A fitted model's guesses for real and hypothetical materials:

Q: What does ML-r2SCAN meta-GGA give for In4Cu2MgSr (Amm2, #38)?
A: The Im ε_inter at ħω = 1.25 eV is 35.

Task: estimate the ML-r2SCAN meta-GGA result for Ga2GeO4(OH)2 (C2/c).
Answer: estimated volume deformation potential of the minimum direct band gap -6.2 eV

Task: estimate the ML-r2SCAN meta-GGA result for HfScLa2Sb4 (P2/m, #10).
Answer: resistivity × MFP, worst axis 31 ×10⁻¹⁶ Ω m²

Task: estimate the ML-r2SCAN meta-GGA result for Pt7Cu2Sc3 (Fmmm).
Answer: reflectance at 650 nm 58 %

Q: What does ML-r2SCAN meta-GGA give for Mg3RhPt2 (Cmmm)?
A: The Im ε_inter at ħω = 0.5 eV is 42.

Task: estimate the ML-r²SCAN+U result for MoNi2O4 (Fd-3m, #227).
Answer: band gap pressure coefficient -9 meV/GPa

Task: estimate the ML-r2SCAN meta-GGA result for Np2BaRb2O7 (I4/mmm, #139).
Answer: c-axis hole mass mh,c 12 m_0

Task: estimate the ML-r2SCAN meta-GGA result for LaCAu2 (P4/nmm, #129).
Answer: Im ε_inter at ħω = 2 eV 10